## amorphous Bi₂O₃-doped GeO₂ (3.6 mol% Bi₂O₃)
ML-r2SCAN with HSE06's shift results
remark: a learned potential made the glass; this method failed a lab check
predicted Tauc gap: 4.84 eV

## amorphous La48N22Zr17Si13 oxynitride with 83% N
ML-r²SCAN results
remark: a learned potential made the glass
static dielectric constant: 26.4

## amorphous Sn11Te85S4
ML-r2SCAN+rVV10 results
remark: a learned potential made the glass
formation energy: 0.06 eV/atom

## a-Fe₂Si₂O₇ on a 4H-SiC substrate
ML-r2SCAN with hybrid band edges results
remark: a learned potential made the glass; this method failed a lab check
electron barrier: 1.16 eV

## ZrNi₂Si₂/diamond (111) Schottky contact
ML-r2SCAN with HSE06 band edges results
remark: this method failed a lab check
electron barrier: 4.26 eV

## Al₀.₅₆₂₅Ga₀.₄₃₇₅Sb/Al₀.₂₅Ga₀.₇₅Sb, strained to InP (001)
ML-HSE06 + spin-orbit coupling results
remark: this method failed a lab check
hole barrier from the first layer into the second: -0.13 eV

## Ca₄Al₂Ge₂Se₃ [#166], neutral selenium monovacancy, under selenium-rich conditions
ML-r²SCAN results
formation energy: 5.12 eV

## GeO₂ (germania) [#60], (021) face, from the bulk band edges
ML-r²SCAN results
ionization energy: 8.74 eV

## Ir(111) on Ga2O3(01−12) (corundum structure)
ML-r2SCAN+rVV10 results
remark: this method failed a lab check
work of separation: 1.80 J/m²

## Be₁₃SnTe₁₄ [#156]
ML-r2SCAN+rVV10 results
electron effective mass: 0.51 electron masses

## TiBaO₃ [#148], Ba–Ti antisite pair, charge: 0
ML-r2SCAN+rVV10 results
energy to exchange two nearby atoms: 4.48 eV

## Lu2Zr3 [P21/m]
ML-r²SCAN results
shear modulus: 38.1 GPa